Surrogate-model predictions

Compound, Space group, Case, Theory, Result
HfZrO4, Pc, "interstitial H next to interstitial K, an ordered alloy", ML-predicted HSE06, binding energy of the complex (positive if bound) for Fermi level at the host's own trapped hole's level -0.07 eV
monoclinic ZrO2, P21/c, Mg-Ca pair (Mg_Zr–Ca_Zr), surrogate HSE06, binding energy of the complex (positive if bound) for Ca_Zr[0] + Mg_Zr[0] ⇌ (Ca_Zr–Mg_Zr)[0] 0.97 eV
monoclinic HfO2, P21/c, Te on O's site next to interstitial N, ML-predicted HSE06, binding energy of the complex (positive if bound) for Te_O[2+] + N_i[2+] ⇌ (Te_O–N_i)[4+] 0.03 eV
2H-WSe2, -, Re-Mg pair (Re_W–Mg_W), ML-HSE06, binding energy of the complex (positive if bound) for Mg_W[0] + Re_W[+] ⇌ (Mg_W–Re_W)[+] 0.31 eV
rhombohedral LaAlO3, R-3c, W-Si pair (W_La–Si_Al), surrogate HSE06, binding energy of the complex (positive if bound) for Fermi level in the middle of the gap -0.06 eV
rock-salt MgO, -, Re-Nb pair (Re_Mg–Nb_Mg), ML-predicted HSE06, binding energy of the complex (positive if bound) for Fermi level in the middle of the gap -0.54 eV
3C-SiC, F-43m, Be on Si's site next to interstitial Cr, ML-HSE06, binding energy of the complex (positive if bound) for neutral pair from neutral constituents 4.85 eV
ZnTe, F-43m, zinc–tellurium divacancy (V_Zn–V_Te), ML-estimated HSE06, binding energy of the complex (positive if bound) for V_Te[0] + V_Zn[2-] ⇌ (V_Te–V_Zn)[2-] 0.62 eV
diamond cubic Si, Fd-3m, P-Mo pair (P_Si–Mo_Si), estimated HSE06, binding energy of the complex (positive if bound) for Mo_Si[+] + P_Si[+] ⇌ (Mo_Si–P_Si)[2+] -0.21 eV
molybdenite (MoS2), P63/mmc, P-Hf pair (P_S–Hf_Mo), surrogate HSE06, binding energy of the complex (positive if bound) for neutral pair from neutral constituents 0.4 eV
InGaZnO4, P2/m, "Ta-Sr pair (Ta_Zn–Sr_In), modeled as an ordered alloy", surrogate HSE06, binding energy of the complex (positive if bound) for Sr_In[-] + Ta_Zn[2+] ⇌ (Sr_In–Ta_Zn)[+] 0.69 eV
α-Al2O3, -, Sn-Sn pair (Sn_Al–Sn_Al), estimated HSE06, binding energy of the complex (positive if bound) for Fermi level in the middle of the gap -0.47 eV